Estimated by a model fitted to DFT

With ML-r2SCAN+rVV10, we obtain for hexagonal Sm (0001) with a tetragonal Ta2Ni (101) overlayer a work of separation of 3.4 J/m².

With ML-r2SCAN+rVV10, we obtain for cubic Nb3Pt (100) with a tetragonal Nb3Si (100) overlayer a work of separation of 4.9 J/m².

Calculations on tetragonal Pd4Se (001) with a tetragonal ZrSiS (001) overlayer with ML-r2SCAN+rVV10 yield a work of separation of 1.9 J/m².

With ML-r2SCAN+rVV10, we obtain for cubic AuZn (110) with a cubic Sc3InN (100) overlayer a work of separation of 2.9 J/m².

Calculations on ε-Cu15Si4 (110) with a cubic LuS (100) overlayer with ML-r2SCAN+rVV10 yield a work of separation of 2 J/m².

With ML-r2SCAN+rVV10, we obtain for P4/mmm TiAl(110) on R-3m RbSmSe2(10-14) (remark: this method failed a lab check: work of separation) a work of separation of 1 J/m².

With ML-r2SCAN+rVV10, we obtain for tetragonal MoO2 (001) with a monoclinic Sr2Ru3O10 (10-1) overlayer a work of separation of 2.4 J/m².

Calculations on Pnma Sb2Se3(100) on P-4m2 AlGaAs2(112) [zincblende (110)] with ML-r2SCAN+rVV10 yield a work of separation of 0.4 J/m².

With ML-r2SCAN+rVV10, we obtain for a V (110) coating on ReB2 (10−10) (remark: this method has passed no lab check, and failed one on pairs that react) a work of separation of 6.4 J/m².

With ML-r2SCAN+rVV10, we obtain for tetragonal Pd4S (001) with an orthorhombic Nb2B3 (010) overlayer a work of separation of 4.7 J/m².

With ML-r2SCAN+rVV10, we obtain for NiAs-type RhTe (10-11) with a cubic HfRu (111) overlayer a work of separation of 3.6 J/m².

With ML-r2SCAN+rVV10, we obtain for Fm-3m TbN(100) on P-3m1 BaMg2Bi2(0001) a work of separation of 0.9 J/m².

Calculations on a Be (0001) coating on Mg-terminated MgB2 (0001) with ML-r2SCAN+rVV10 (remark: this method has passed no lab check, and failed one on pairs that react) yield a work of separation of 2.4 J/m².

With ML-r2SCAN+rVV10, we obtain for tetragonal CoSn2 (101) with a cubic VN (100) overlayer a work of separation of 1 J/m².

With ML-r2SCAN+rVV10, we obtain for R-3m YOF(0001) on P-3m1 SnSe2(0001) a work of separation of 0.4 J/m².

Calculations on F-43m GaAs(110) on I-42d CdSiAs2(101) with ML-r2SCAN+rVV10 yield a work of separation of 0.7 J/m².

With ML-r2SCAN+rVV10, we obtain for Au(001) on Y2SiO5(001) (X2 oxyorthosilicate structure) (remark: this method failed a lab check: a work of adhesion's change between two substrates) a work of separation of 0.9 J/m².

With ML-r2SCAN+rVV10, we obtain for cubic RbH (100) with a tetragonal Sn (101) overlayer (remark: this method failed a lab check: work of separation) a work of separation of 0.5 J/m².

With ML-r2SCAN+rVV10, we obtain for Pm-3m BaNbO3(110) on I4/mmm Pt2Si(101) a work of separation of 1.4 J/m².

With ML-r2SCAN+rVV10, we obtain for trigonal Se (10-10) with a tetragonal CoPt (100) overlayer (remark: this method failed a lab check: work of separation) a work of separation of 2.5 J/m².

Calculations on hexagonal Hf5Si3 (0001) with a fcc Pd (110) overlayer with ML-r2SCAN+rVV10 yield a work of separation of 5.8 J/m².

Calculations on orthorhombic CaTiO3 (010) with a cubic SrPd2 (100) overlayer with ML-r2SCAN+rVV10 (remark: this method failed a lab check: work of separation) yield a work of separation of 1.7 J/m².

Calculations on orthorhombic YAlO3 (100) with a cubic Y2O3 (110) overlayer with ML-r2SCAN+rVV10 yield a work of separation of 1.9 J/m².

With ML-r2SCAN+rVV10, we obtain for cubic BeS (110) with an orthorhombic Sr2SnS4 (100) overlayer a work of separation of 0.3 J/m².

Calculations on an Ir (001) coating on B-terminated Mo2B (001) with ML-r2SCAN+rVV10 (remark: this method has passed no lab check, and failed one on pairs that react) yield a work of separation of 5.5 J/m².

Calculations on a Ca (111) coating on Ta2C (01−12) with ML-r2SCAN+rVV10 (remark: this method has passed no lab check, and failed one on pairs that react) yield a work of separation of 2.2 J/m².

With ML-r2SCAN+rVV10, we obtain for trigonal SrSb2O6 (11-20) with a trigonal TiSe2 (0001) overlayer (remark: this method failed a lab check: work of separation) a work of separation of 0.3 J/m².

With ML-r2SCAN+rVV10, we obtain for half-Heusler LiAlGe (110) with a hexagonal PdTe (10-10) overlayer (remark: this method failed a lab check: work of separation) a work of separation of 1.3 J/m².

Calculations on a Rh (111) coating on TaC (110) with ML-r2SCAN+rVV10 (remark: this method has passed no lab check, and failed one on pairs that react) yield a work of separation of 5.3 J/m².

Calculations on Im-3m Ta(110) on P42/mnm MgTa2O6(100) with ML-r2SCAN+rVV10 (remark: this method failed a lab check: work of separation) yield a work of separation of 2.1 J/m².

With ML-r2SCAN+rVV10, we obtain for half-Heusler LiZnN (110) with an orthorhombic SrSn (010) overlayer (remark: this method failed a lab check: work of separation) a work of separation of 1.1 J/m².

Calculations on P63/mmc Ta4AlC3(0001) on Fm-3m Au(111) with ML-r2SCAN+rVV10 yield a work of separation of 3.9 J/m².